Crystal, Theory, Remark, p-type Schottky barrier height [eV]
Ba on ZnO(000-1), ML-r2SCAN with HSE06 band edges, this method failed a lab check, 2.52
vanadium aluminum carbide on top of 4H-SiC(000-1), ML-r2SCAN with HSE06 band edges, this method failed a lab check, 2.49
MgPd on top of AlGaAs2(001), ML-r2SCAN with HSE06 band edges, this method failed a lab check, 0.82
Y2In on top of β-Ga2O3(-201), ML-r2SCAN with HSE06 band edges, this method failed a lab check, 4.46
yttrium monosulfide on top of diamond(111), ML-r2SCAN with HSE06 band edges, this method failed a lab check, 1.13
"PdCoO2 on top of silicon(111), with Cl segregated at the interface", ML-r2SCAN with HSE06 band edges, this method failed a lab check, 0.67
TiZn3 on top of germanium(001), ML-r2SCAN with HSE06 band edges, this method failed a lab check, 0.18
lanthanum monosilicide on top of aluminum nitride (10-10), ML-r2SCAN with HSE06 band edges, this method failed a lab check, 3.18
Ti3SiC2 on InAlAs2(110), ML-r2SCAN with HSE06 band edges, this method failed a lab check, 1.02
La5Si3 on SiGe(110), ML-r2SCAN with HSE06 band edges, this method failed a lab check, 0.37
FeCo2Si on top of aluminum arsenide (001), ML-r2SCAN with HSE06 band edges, this method failed a lab check, 1.14
yttrium diboride on top of β-Ga2O3(100), ML-r2SCAN with HSE06 band edges, this method failed a lab check, 4.13
"YCo5 on top of silicon(001), with Ga segregated at the interface", ML-r2SCAN with HSE06 band edges, this method failed a lab check, 0.68
HfNi2Si2 on Si(111), ML-r2SCAN with HSE06 band edges, this method failed a lab check, 0.60
RhSn2 on O-terminated diamond(001), ML-r2SCAN with HSE06 band edges, this method failed a lab check, 2.04
gadolinium on top of O-terminated diamond(001), ML-r2SCAN with HSE06 band edges, this method failed a lab check; 4f levels left out, 1.71